Output of a DFT surrogate for materials that may not exist.

Sr6As3N (P21/c, no. 14) / ML-r2SCAN+rVV10 / gap slope with pressure 49 meV/GPa
intermetallic La2NiZnRh (P4/mmm, no. 123) / ML-r2SCAN / permittivity at 633 nm (ε1) -2.4
IrMoB2 (iridium molybdenum boride) (Amm2, no. 38) / ML-r2SCAN / states at Fermi level 0.407 per eV per atom
Na3ScU2O9 (sodium scandium uranium oxide) (P-3m1, no. 164) / ML-r2SCAN shifted to the HSE06 gap / efficiency of an ideal solar cell 0.5 μm thick by direct absorption 0.1 %
TlPb2SbO4 (Cmm2, no. 35) / ML-r2SCAN+rVV10 / net moment 0.000 μB/atom
Dy9Tm3Te4 (dysprosium thulium telluride) (R3, no. 146) / ML-r2SCAN / Young's modulus 73 GPa
La2Zr2O5S2 (I4/mmm, no. 139), at 300 K / ML-r2SCAN / four phonon percent of heat carrying phonons scattering 5.20
GeW2O8 (P-3m1, no. 164) / ML-r2SCAN+rVV10 shifted to the HSE06 gap / Abbe number 33.1
LiTl2ZnAlS4 (R3, no. 146) / ML-r2SCAN / vibrational free energy (200 K) 4.8 meV/atom
KNaZrSe3 (Cmcm) / ML-r2SCAN + spin-orbit coupling / valence spin splitting coefficient α 0.0000 eV Å
Na3LuF6 (R-3) / ML-r2SCAN + spin-orbit coupling / r2SCAN gap with the coupling 6.88 eV
intermetallic Mg6Pd2Cu (P42/mnm, no. 136) / ML-r2SCAN / interband ε2 (5 eV) 2.88